compound	symmetry	method	ε″ (interband, 3 eV)
rhombohedral BaAuF$_6$ (barium gold fluoride)	R$\bar{3}$m	ML-DFT-r2SCAN	0.98
monoclinic intermetallic TaNb$_6$Mo$_3$	P2$_1$/m	ML-DFT-r2SCAN	20.4
ThAg8In3	R3	ML-DFT-r2SCAN	8.6
monoclinic Y$_6$CuTe$_5$ (yttrium copper telluride)	C2/m	ML-r2SCAN+rVV10	5.50
tetragonal ordered Hg$_{0.75}$Zn$_{0.25}$Se	I$\bar{4}$2m	ML-DFT-r2SCAN	5.82
monoclinic Bi$_2$SbN	C2/m	ML-r2SCAN+rVV10	13.7
trigonal intermetallic RuYBi$_2$	P$\bar{3}$m1	ML-DFT-r2SCAN	13.7
Au6FeAs2	P3m1	ML-DFT-r2SCAN	13.7
rhombohedral Y$_2$As$_3$AlGe$_4$	R$\bar{3}$m	ML-DFT-r2SCAN	18.9
tetragonal La$_2$Co$_4$GaGe$_3$ (lanthanum cobalt gallium germanide)	P$\bar{4}$m2	ML-DFT-r2SCAN	10.8
YScZr2	Amm2	ML-DFT-r2SCAN	13.1
Sc3Mg6Ag	P21/m	ML-DFT-r2SCAN	8.9
Ta3La4Ga	Pmmm	ML-DFT-r2SCAN	13.9
Ta4WFe5	P4/mmm	ML-DFT-r2SCAN	20.6
monoclinic intermetallic Sc$_3$PtGa$_3$	C2/m	ML-DFT-r2SCAN	10.1
Sr3Ag4Al7	C2/m	ML-DFT-r2SCAN	10.6
trigonal intermetallic RhZn$_4$	P3$_1$21	ML-DFT-r2SCAN	16.1
orthorhombic intermetallic Cu$_5$ZnNi$_6$	Immm	ML-DFT-r2SCAN	9.9
trigonal intermetallic Zr$_3$Ti$_8$Ag$_3$Rh	P3m1	ML-DFT-r2SCAN	13.6
Zn9Cr4Mo8C6	P4/mmm	ML-DFT-r2SCAN	18.1
rhombohedral intermetallic BaCa$_2$MgCu$_4$	R$\bar{3}$m	ML-DFT-r2SCAN	4.70
tetragonal intermetallic SrYGa	P4/nmm	ML-DFT-r2SCAN	9.2
hexagonal MnGe$_4$ (manganese germanide)	P6$_3$/m	ML-DFT-r2SCAN	22.6
orthorhombic CuZrB$_2$ (copper zirconium boride)	Pmn2$_1$	ML-DFT-r2SCAN	13.3
IrGa4Bi	Imma	ML-DFT-r2SCAN	19.6
Cs2Bi2O5	Imma	ML-DFT-r2SCAN	1.33
trigonal CaSrNi$_2$As$_2$ (calcium strontium nickel arsenide)	P$\bar{3}$m1	ML-DFT-r2SCAN	4.55
rhombohedral Pt$_3$Si$_2$ (platinum silicide)	R$\bar{3}$m	ML-DFT-r2SCAN	10.8
tetragonal YIrCuGe$_2$ (yttrium iridium copper germanide)	I$\bar{4}$m2	ML-DFT-r2SCAN	10.8
tetragonal intermetallic HfCu$_3$Sn$_2$Pt$_{14}$	P4/mmm	ML-DFT-r2SCAN	14.9
tetragonal Hf$_6$ZrScAl$_5$Cu	P$\bar{4}$m2	ML-DFT-r2SCAN	13.8
monoclinic SrIr$_4$Ge$_6$ (strontium iridium germanide)	P2$_1$/m	ML-DFT-r2SCAN	17.4